Estimates from a network trained on simulations (not simulated directly)

When the Ca-La-Ti-Pt compound CaLaTiPt2 [I-4m2] is calculated with ML-r2SCAN meta-GGA, the density of states at the Fermi level is 0.92 per eV per atom.
When HfAlPtGe2 (hafnium aluminum platinum germanide) [Pm] is calculated with ML-r2SCAN meta-GGA, the density of states at the Fermi level is 0.270 per eV per atom.
We ran ML-r2SCAN meta-GGA on Pd5AgAs2 (palladium silver arsenide) [P-62c] and found that its density of states at the Fermi level is 0.390 per eV per atom.
When the La-Mn-Zn-Ga compound La3Mn3Zn10Ga5 [P1] is calculated with ML-r2SCAN meta-GGA, the density of states at the Fermi level is 0.337 per eV per atom.
We ran ML-r2SCAN meta-GGA on HfMg2In [F-43m] and found that its density of states at the Fermi level is 0.463 per eV per atom.
When CuGa2S4 (copper gallium sulfide) [Fd-3m] is calculated with ML-r2SCAN meta-GGA, the density of states at the Fermi level is 0.495 per eV per atom.
When CaSr3As (calcium strontium arsenide) [Pmmm] is calculated with ML-r2SCAN meta-GGA, the density of states at the Fermi level is 0.464 per eV per atom.
We ran ML-r2SCAN+rVV10 on the Cu-Sr-Ni-Zn compound CuSrNiZn [R3m] and found that its density of states at the Fermi level is 0.494 per eV per atom.
When C2 Mo3 Si1 [P63/mmc] is calculated with ML-r2SCAN meta-GGA, the density of states at the Fermi level is 0.611 per eV per atom.
We ran ML-r2SCAN meta-GGA on Co4Sb5 (cobalt antimonide) [Immm] and found that its density of states at the Fermi level is 0.340 per eV per atom.
We ran ML-r2SCAN meta-GGA on Sr2Zn2Ga2AgPd [I-4m2] and found that its density of states at the Fermi level is 0.473 per eV per atom.
When Co4Al3Si [P4/mmm] is calculated with ML-r2SCAN meta-GGA, the density of states at the Fermi level is 0.279 per eV per atom.
When the Lu-Ni-In compound Lu13Ni6In [R3m] is calculated with ML-r2SCAN meta-GGA, the density of states at the Fermi level is 0.83 per eV per atom.
When ZrIrW2O8 (zirconium iridium tungsten oxide) [Cmmm] is calculated with ML-r2SCAN meta-GGA, the density of states at the Fermi level is 0.223 per eV per atom.
When the La-Pt-Au-Fe compound La2Pt4AuFe3 [P-4m2] is calculated with ML-r2SCAN meta-GGA, the density of states at the Fermi level is 0.594 per eV per atom.
When Ge13 Mg1 P1 Si17 [P1] is calculated with ML-r2SCAN meta-GGA, the density of states at the Fermi level is 0.145 per eV per atom.
When the Ca-Y-Ni-Cd compound CaYNi4Cd2 [Cm] is calculated with ML-r2SCAN meta-GGA, the density of states at the Fermi level is 0.617 per eV per atom.
When Ir2AuSn [P4/mmm] is calculated with ML-r2SCAN meta-GGA, the density of states at the Fermi level is 0.496 per eV per atom.
We ran ML-r2SCAN meta-GGA on Zn3In7 [C2/m] and found that its density of states at the Fermi level is 0.378 per eV per atom.
We ran ML-r2SCAN meta-GGA on the Y-Nb-Pt compound YNbPt6 [P4/mmm] and found that its density of states at the Fermi level is 0.152 per eV per atom.
We ran ML-r2SCAN meta-GGA on Zr8Co2N (zirconium cobalt nitride) [C2/m] and found that its density of states at the Fermi level is 0.77 per eV per atom.
We ran ML-r2SCAN meta-GGA on CaPdGe2 (calcium palladium germanide) [Cmce] and found that its density of states at the Fermi level is 0.331 per eV per atom.
When Au4 Cu3 In8 Na1 Se16 [I-42m] is calculated with ML-r2SCAN meta-GGA, the density of states at the Fermi level is 0.0231 per eV per atom.
When the Ag-Au-Y compound Ag3Au4Y2 [P-1] is calculated with ML-r2SCAN meta-GGA, the density of states at the Fermi level is 0.376 per eV per atom.